{"compound": "amorphous Si69Mg31 oxynitride with 49% N", "method": "ML-r2SCAN+rVV10", "remark": "a learned potential made the glass", "modulus of elasticity [GPa]": 154}
{"compound": "arsenic-tellurium-selenium glass (52 at.% As, 30 at.% Te and 18 at.% Se)", "method": "ML-r2SCAN+rVV10", "remark": "a learned potential made the glass", "modulus of elasticity [GPa]": 19}
{"compound": "Zn₂₃Ga₈.₃W₈.₃O₆₀.₄ glass", "method": "ML-r2SCAN+rVV10", "remark": "a learned potential made the glass", "modulus of elasticity [GPa]": 69}
{"compound": "Ge₂₀.₁Al₈Zr₆.₆O₆₅.₃ glass", "method": "ML-r2SCAN+rVV10", "remark": "a learned potential made the glass", "modulus of elasticity [GPa]": 85}
{"compound": "Te₂₇.₅Ti₅Al₁O₆₆.₅ glass", "method": "ML-r2SCAN+rVV10", "remark": "a learned potential made the glass", "modulus of elasticity [GPa]": 50}
{"compound": "non-crystalline zinc-iridium-platinum (45 at.% Zn, 45 at.% Ir and 10 at.% Pt)", "method": "ML-r2SCAN", "remark": "a learned potential made the glass; the modulus is about 15% above a fully relaxed glass's", "modulus of elasticity [GPa]": 129}
{"compound": "Hf₁₈.₄Al₉.₉Ta₅.₈O₆₆ glass", "method": "ML-r2SCAN+rVV10", "remark": "a learned potential made the glass", "modulus of elasticity [GPa]": 143}
{"compound": "tantalum-tellurium glass (19 at.% Ta and 81 at.% Te)", "method": "ML-r2SCAN+rVV10", "remark": "a learned potential made the glass", "modulus of elasticity [GPa]": 24}